Machine-learning estimates, not calculations

Within ML-predicted r2SCAN+rVV10, antiperovskite Ti3AlN(110) on a cubic Ta3Al2C(110) substrate is found to have a work of separation of 4.3 J/m2.
cubic PbTiO3(100) on a trigonal CaZn2P2(10-11) substrate was studied in ML-predicted r2SCAN+rVV10, where its work of separation equals 1.2 J/m2.
Within ML-predicted r2SCAN+rVV10, tetragonal WB(001) on a tetragonal FeGa3(101) substrate (remark: this method failed a lab check: work of separation) is found to have a work of separation of 3.2 J/m2.
Within ML-predicted r2SCAN+rVV10, cubic KTaO3(100) on an orthorhombic SrZrO3(101) substrate is found to have a work of separation of 1.2 J/m2.
Within ML-predicted r2SCAN+rVV10, cubic CdF2(111) on a rhombohedral NaTmS2(0001) substrate is found to have a work of separation of 0.8 J/m2.
L12 ThRh3(100) on a cubic TiCoSb(110) substrate was studied in ML-predicted r2SCAN+rVV10 (remark: this method failed a lab check: work of separation), where its work of separation equals 4.1 J/m2.
cubic YZn(100) on a tetragonal TaO2(100) substrate was studied in ML-predicted r2SCAN+rVV10, where its work of separation equals 2.2 J/m2.
Within ML-predicted r2SCAN+rVV10, C2/m Pt3Si(11-1) on Pbcn BiVO4(010) (remark: this method failed a lab check: work of separation) is found to have a work of separation of 1 J/m2.
Within ML-predicted r2SCAN+rVV10, hexagonal MoN(10-10) on a tetragonal ZrS(001) substrate is found to have a work of separation of 1.2 J/m2.
Within ML-predicted r2SCAN+rVV10, P213 RhSi(100) on P63/mmc Mg(10-10) is found to have a work of separation of 2 J/m2.
Within ML-predicted r2SCAN+rVV10, rhombohedral KPrTe2(10-14) on a cubic SiC2N4(100) substrate is found to have a work of separation of 0.7 J/m2.
Fm-3m Be2C(111) on Fd-3m C(111) was studied in ML-predicted r2SCAN+rVV10, where its work of separation equals 3.3 J/m2.
P63/mmc Cd(0001) on Fm-3m Na2Se(110) was studied in ML-predicted r2SCAN+rVV10 (remark: this method failed a lab check: work of separation), where its work of separation equals 0.5 J/m2.
Within ML-predicted r2SCAN+rVV10, P63/mmc Tm(10-11) on P63/mcm Ti5Si3(0001) is found to have a work of separation of 2.9 J/m2.
rhombohedral Bi4Se3(0001) on a tetragonal MnIr(112) substrate was studied in ML-predicted r2SCAN+rVV10, where its work of separation equals 1.9 J/m2.
the polar orthorhombic hafnia-structured HfO2(210)–Zn(0001) interface was studied in ML-predicted r2SCAN+rVV10 (remark: this method failed a lab check: a work of adhesion's change between two substrates), where its work of separation equals 0.8 J/m2.